Estimates for ideal, clean interfaces

Q: What does surrogate r2SCAN+rVV10 give for tetragonal Zr5Te4 (100) deposited on orthorhombic dinickel silicide (001)?
A: The ideal work of separation is 1.88 J/m2.

Q: What does surrogate r2SCAN+rVV10 give for R-3m KNdTe2(0001) on P63mc BeO(10-10)?
A: The ideal work of separation is 0.35 J/m2.

Q: What does surrogate r2SCAN+rVV10 give for cubic Sr3SnO (100) deposited on orthorhombic Pt3Ge2 (101)?
A: The ideal work of separation is 1.96 J/m2.

Q: What does surrogate r2SCAN+rVV10 give for P-6m2 TaN(10-10) on P-3m1 Sc2C(01-11)?
A: The ideal work of separation is 2.62 J/m2.

Q: What does surrogate r2SCAN+rVV10 give for cubic Mo3Ga (100) deposited on cubic TmAu (100)?
A: The ideal work of separation is 3.76 J/m2.

Task: estimate the surrogate r2SCAN+rVV10 result for rhombohedral titanium(III) oxide (0001) deposited on hexagonal tantalum diboride (0001).
Answer: ideal work of separation 3.08 J/m2

Q: What does surrogate r2SCAN+rVV10 give for hexagonal carbon (0001) deposited on tetragonal tin dioxide (100) (remark: this method failed a lab check: work of separation)?
A: The ideal work of separation is 0.36 J/m2.

Task: estimate the surrogate r2SCAN+rVV10 result for F-43m ZnS(110) on R-3m RbSmO2(10-14).
Answer: ideal work of separation 0.66 J/m2

Q: What does surrogate r2SCAN+rVV10 give for cubic LaPd3 (110) deposited on tetragonal copper indium telluride (110) (remark: this method failed a lab check: work of separation)?
A: The ideal work of separation is 1.98 J/m2.

Q: What does surrogate r2SCAN+rVV10 give for I4/mmm Sr4As2O(110) on Cmc21 Rb2Se3(110)?
A: The ideal work of separation is 0.59 J/m2.

Task: estimate the surrogate r2SCAN+rVV10 result for Pm-3m CoAl(110) on I4/mmm BaO2(001) (remark: this method failed a lab check: work of separation).
Answer: ideal work of separation 3.78 J/m2

Q: What does surrogate r2SCAN+rVV10 give for barium (110) bonded to litharge-type tin monoxide (001) (remark: this method failed a lab check: a work of adhesion's change between two substrates)?
A: The ideal work of separation is 0.53 J/m2.